Surrogate-model predictions for real and hypothetical materials (not first-principles results)

[ML-HSE] B2 Ca1 O6 Pd1 [R-3]: electronic part of the relative permittivity (εel) = 4.39
[ML-r2SCAN with HSE06's shift] amorphous Zr89B11 oxynitride with 81% N (remark: a learned potential made the glass; this method failed a lab check): estimated Eg (Tauc) = 2.71 eV
[ML-r²SCAN] Si4 W3 [I4/mmm]: shear modulus μ = 192 GPa
[ML-r2SCAN+rVV10] Sr2CaGa4 [Immm], (112) surface: work function Φ = 3.26 eV
[ML-r2SCAN+rVV10] Br6 Mg1 Pb1 Rb2 [R-3]: conduction-band effective mass = 0.61 m_e
[ML-r²SCAN] PtGe/β-Ga2O3 (100) interface: interfacial energy γ = 1.62 J m⁻²
[ML-r²SCAN] F6 Ho1 K1 Rb2 [P2_1/c], (001) surface plane (remark: 4f levels left out): valence band maximum below the vacuum level = 6.96 eV
[ML-r2SCAN+U, with HSE06's ε∞] potassium ferrite [I-43m]: static k value = 8.7
[ML-r²SCAN] Cd2 Nb6 O21 Sr4 [Imm2], (100) surface plane: surface energy per unit area = 1.07 J m⁻²
[ML-r2SCAN+rVV10] amorphous Se92B8 oxide (remark: a learned potential made the glass): density (d) = 4.10 g/cc
[ML-HSE] Li2 Se2 Sr1 [Ibam], (110) surface plane, from the bulk band edges: valence band maximum below the vacuum level = 4.72 eV
[ML-HSE06 on a learned potential's paths] Ca1 Ge1 O4 [P2/c], migration of the Ca vacancy, ion charge: 2, path: the easiest: migration barrier Em = 1.52 eV